compound	method	remark	ρ [g/cm3]
amorphous Mo67B25Al8 oxide	ML-r2SCAN+rVV10	a learned potential made the glass	4.01
non-crystalline Si₀.₆Ti₀.₂₈Hf₀.₁₂O₂	ML-r2SCAN+rVV10	a learned potential made the glass	3.31
non-crystalline Hf₀.₄₆Si₀.₄₅Al₀.₀₉O₁.₉₅₅	ML-r2SCAN+rVV10	a learned potential made the glass	5.50
non-crystalline SiO2–TiO2–Al2O3 (88.8 mol% SiO2, 9.2 mol% TiO2, 2 mol% Al2O3)	ML-r2SCAN+rVV10	a learned potential made the glass	2.29
a-Fe₆₈P₁₃Y₁₉	ML-r²SCAN	a learned potential made the glass	6.29
amorphous Si94W6 oxynitride with 10% N	ML-r2SCAN+rVV10	a learned potential made the glass	2.62
amorphous Si76P24 oxynitride with 17% N	ML-r2SCAN+rVV10	a learned potential made the glass	2.43
non-crystalline Zr₀.₇₅Si₀.₁₄Lu₀.₁₁O₁.₉₄₅	ML-r2SCAN+rVV10	a learned potential made the glass	5.49
non-crystalline Ge₂₇Hf₅₂Se₂₁	ML-r2SCAN+rVV10	a learned potential made the glass	10.68
non-crystalline Si₀.₆₂B₀.₁₇W₀.₁₅Al₀.₀₆O₂.₀₃₅	ML-r2SCAN+rVV10	a learned potential made the glass	2.89
amorphous Hf87Si7La6 oxide	ML-r2SCAN+rVV10	a learned potential made the glass	8.80
amorphous Sb26Si6As40Se28	ML-r2SCAN+rVV10	a learned potential made the glass	4.97
non-crystalline Si₁₉Te₄₄Y₃₇	ML-r2SCAN+rVV10	a learned potential made the glass	5.03
a-Ba₂₂Co₇₈	ML-r²SCAN	a learned potential made the glass	6.56
non-crystalline Si₀.₅₅Li₀.₃₉Ca₀.₀₆O₁.₃₅₅	ML-r2SCAN+rVV10	a learned potential made the glass	2.41
non-crystalline Zn₀.₅₁Ga₀.₃₅Ta₀.₁₄O₁.₃₈₅	ML-r2SCAN+rVV10	a learned potential made the glass	5.98
non-crystalline S₁₀Sb₃Sc₂₅Te₆₂	ML-r2SCAN+rVV10	a learned potential made the glass	4.99
non-crystalline In₀.₅₈B₀.₂₈Ti₀.₁₄O₁.₅₇	ML-r2SCAN+rVV10	a learned potential made the glass	5.47
non-crystalline Zr₀.₃₆Zn₀.₃₅Sn₀.₂₂Ga₀.₀₇O₁.₆₁₅	ML-r2SCAN+rVV10	a learned potential made the glass	5.78
non-crystalline B₀.₉₁Hf₀.₀₉O₁.₅₄₅	ML-r2SCAN+rVV10	a learned potential made the glass	2.61
amorphous Bi63Ti37 oxide	ML-r2SCAN+rVV10	a learned potential made the glass	7.31
non-crystalline La₀.₅₅Ca₀.₄₅O₁.₂₇₅	ML-r2SCAN+rVV10	a learned potential made the glass	4.91
amorphous Si57Ti43	ML-r²SCAN	a learned potential made the glass	4.18
non-crystalline Ge₁₈Sb₂₂Se₅₃Te₇	ML-r2SCAN+rVV10	a learned potential made the glass	4.88